# Neural-network predictions for real and hypothetical materials

Calculations on ZnO6 [I-42d] with ML-r²SCAN yield a net magnetization of 0.000 μB per atom.

With ML-r²SCAN, we obtain for Rb4Ac3O10 [I4/mmm, #139] a net magnetization of 0.107 μB per atom.

Calculations on Zr3InN [P-1, #2] with ML-r²SCAN yield a net magnetization of 0.000 μB per atom.

With ML-r²SCAN, we obtain for MgTiRuIr [P-3m1, #164] a net magnetization of 0.000 μB per atom.